# Approximate values from a learned model for materials that may not exist (not first-principles results)

* Ba$_{2}$Ca$_{4}$RuGa (space group R$\bar{3}$m): ML-DFT-r2SCAN speed of longitudinal sound waves 3.13 km s⁻¹
* HfZrIn$_{6}$Sb$_{8}$ (space group P3): ML-DFT-r2SCAN speed of longitudinal sound waves 3.50 km s⁻¹
* BaCaSnAs (space group R3m): ML-r2SCAN+rVV10 speed of longitudinal sound waves 3.53 km s⁻¹
* BaGe2P2 (space group P42mc): ML-DFT-r2SCAN speed of longitudinal sound waves 4.71 km s⁻¹
* Rb2HfCl6 (space group Fm-3m): ML-r2SCAN+rVV10 speed of longitudinal sound waves 2.85 km s⁻¹
* Sr$_{6}$Rh$_{2}$RuAg (space group R3): ML-DFT-r2SCAN speed of longitudinal sound waves 3.22 km s⁻¹
* Mn$_{3}$ReC (space group Pm$\bar{3}$m): ML-DFT-r2SCAN speed of longitudinal sound waves 5.70 km s⁻¹
* ZrTi$_{3}$Ge$_{4}$ (space group Pm): ML-DFT-r2SCAN speed of longitudinal sound waves 5.98 km s⁻¹